{"formula": "Sb2O2S", "sg": "R-3m", "case": "Cl on O's site", "xc": "ML-r2SCAN+rVV10 with HSE06 band edges", "remark": "further charges may be stable", "ε(+/0) − Ev [eV]": 1.54}
{"formula": "MgBaTe2O7", "sg": "Ama2", "case": "substitutional Cl on the O site (Cl(O))", "xc": "ML-DD-RSH-CAM", "remark": "further charges may be stable", "ε(+/0) − Ev [eV]": 3.70}
{"formula": "TeSnS3", "sg": "R-3", "case": "missing Te atom (v(Te))", "xc": "ML-r2SCAN+rVV10 with HSE06 band edges", "remark": "further charges may be stable", "ε(+/0) − Ev [eV]": 0.31}
{"formula": "InGeTaS5", "sg": "P-1", "case": "S vacancy", "xc": "ML-HSE06", "remark": "further charges may be stable", "ε(+/0) − Ev [eV]": 0.69}
{"formula": "Bi2Ge2O7", "sg": "P2_1/c", "case": "native O interstitial (O(i))", "xc": "ML-HSE06", "remark": "further charges may be stable", "ε(+/0) − Ev [eV]": 0.68}
{"formula": "In6WO12", "sg": "R-3", "case": "Sn on In's site", "xc": "ML-r2SCAN with HSE06 band edges", "remark": "further charges may be stable", "ε(+/0) − Ev [eV]": 3.59}
{"formula": "SnO2", "sg": "P4_2/mnm", "case": "substitutional Al on the Sn site (Al(Sn))", "xc": "ML-r2SCAN", "remark": "further charges may be stable", "ε(+/0) − Ev [eV]": 0.45}
{"formula": "Mg5BaAs4", "sg": "P-3m1", "case": "substitutional Hf on the As site (Hf(As))", "xc": "ML-HSE06", "remark": "further charges may be stable", "ε(+/0) − Ev [eV]": 0.66}
{"formula": "InPO4", "sg": "Cmcm", "case": "Cl on O's site", "xc": "ML-r2SCAN with HSE06 band edges", "remark": "further charges may be stable", "ε(+/0) − Ev [eV]": 3.95}
{"formula": "Tl3ScLi6Se6", "sg": "Fm-3m", "case": "substitutional Ni on the Li site (Ni(Li))", "xc": "ML-r2SCAN+rVV10 with HSE06 band edges", "remark": "further charges may be stable", "ε(+/0) − Ev [eV]": 0.64}
{"formula": "HfCuCsS3", "sg": "Cmcm", "case": "substitutional Ni on the Cu site (Ni(Cu))", "xc": "ML-HSE06", "remark": "further charges may be stable", "ε(+/0) − Ev [eV]": 0.58}
{"formula": "K3La2CeS6", "sg": "C2/m", "case": "La vacancy", "xc": "ML-r2SCAN with HSE06 band edges", "remark": "further charges may be stable", "ε(+/0) − Ev [eV]": 0.72}
{"formula": "GeS2", "sg": "Fdd2", "case": "substitutional N on the S site (N(S))", "xc": "ML-r2SCAN+rVV10 with HSE06 band edges", "remark": "further charges may be stable", "ε(+/0) − Ev [eV]": 0.75}
{"formula": "La2PNSe4", "sg": "P21", "case": "Se vacancy", "xc": "ML-r2SCAN+rVV10 with HSE06 band edges", "remark": "further charges may be stable", "ε(+/0) − Ev [eV]": 0.72}
{"formula": "type III GdKP4O12", "case": "H interstitial defect (H(i))", "xc": "ML-r2SCAN with HSE06 band edges", "remark": "further charges may be stable", "ε(+/0) − Ev [eV]": 4.49}
{"formula": "Al5AgS8", "sg": "Pm-3n", "case": "native S interstitial (S(i))", "xc": "ML-HSE06", "remark": "further charges may be stable", "ε(+/0) − Ev [eV]": 0.63}
{"formula": "GdCd2LiS4", "sg": "I-42m", "case": "substitutional Zn on the Li site (Zn(Li))", "xc": "ML-HSE06", "remark": "further charges may be stable", "ε(+/0) − Ev [eV]": 2.99}
{"formula": "Bi2Te2S", "sg": "R-3m", "case": "interstitial H", "xc": "ML-DD-RSH-CAM", "remark": "further charges may be stable", "ε(+/0) − Ev [eV]": 0.66}
{"formula": "BaSr7Si7GeO24", "sg": "Pmmm", "case": "interstitial Sr", "xc": "ML-HSE06", "remark": "further charges may be stable", "ε(+/0) − Ev [eV]": 5.13}
{"formula": "Ca3SiO", "sg": "Imma", "case": "substitutional As on the Si site (As(Si))", "xc": "ML-HSE06", "remark": "further charges may be stable", "ε(+/0) − Ev [eV]": 0.61}
{"formula": "Al2AuCuS4", "sg": "P2_1", "case": "Au on the S site (Au(S))", "xc": "ML-HSE06", "remark": "further charges may be stable", "ε(+/0) − Ev [eV]": 1.18}
{"formula": "ZnSnO3", "sg": "R3c", "case": "interstitial O", "xc": "ML-r2SCAN with HSE06 band edges", "remark": "further charges may be stable", "ε(+/0) − Ev [eV]": 1.16}
{"formula": "Mg7Ca2O9", "sg": "P2_12_12", "case": "substitutional Sb on the O site (Sb(O))", "xc": "ML-HSE06", "remark": "further charges may be stable", "ε(+/0) − Ev [eV]": 2.88}
{"formula": "ZnCuAgGeSe4", "sg": "I-4", "case": "substitutional Zr on the Zn site (Zr(Zn))", "xc": "ML-r2SCAN+rVV10 with HSE06 band edges", "remark": "further charges may be stable", "ε(+/0) − Ev [eV]": 0.81}
{"formula": "TlOCl", "sg": "Pmmn", "case": "missing Tl atom (v(Tl))", "xc": "ML-r2SCAN with HSE06 band edges", "remark": "further charges may be stable", "ε(+/0) − Ev [eV]": 1.34}
{"formula": "InMg2PN4", "sg": "Pmn2_1", "case": "substitutional Sn on the In site (Sn(In))", "xc": "ML-DD-RSH-CAM", "remark": "further charges may be stable", "ε(+/0) − Ev [eV]": 3.55}
{"formula": "NbCu2KSe4", "sg": "Ama2", "case": "substitutional Pd on the Cu site (Pd(Cu))", "xc": "ML-r2SCAN+rVV10 with HSE06 band edges", "remark": "further charges may be stable", "ε(+/0) − Ev [eV]": 0.45}
{"formula": "Ag2BeSnS4", "sg": "I-4", "case": "Sn vacancy", "xc": "ML-HSE06", "remark": "further charges may be stable", "ε(+/0) − Ev [eV]": 0.89}
{"formula": "Sr2GeSiAs4", "sg": "C2/c", "case": "native Sr interstitial (Sr(i))", "xc": "ML-r2SCAN+rVV10 with HSE06 band edges", "remark": "further charges may be stable", "ε(+/0) − Ev [eV]": 1.05}
{"formula": "MnTe2O6", "sg": "Pa-3", "case": "H interstitial defect (H(i))", "xc": "ML-r2SCAN with HSE06 band edges", "remark": "further charges may be stable", "ε(+/0) − Ev [eV]": 2.51}
{"formula": "CaSeO4", "sg": "I4_1/a", "case": "substitutional C on the O site (C(O))", "xc": "ML-r2SCAN with HSE06 band edges", "remark": "further charges may be stable", "ε(+/0) − Ev [eV]": 3.48}
{"formula": "Cu2CdSnTeSe3", "sg": "Cm", "case": "In on Cd's site", "xc": "ML-r2SCAN+rVV10 with HSE06 band edges", "remark": "further charges may be stable", "ε(+/0) − Ev [eV]": 0.59}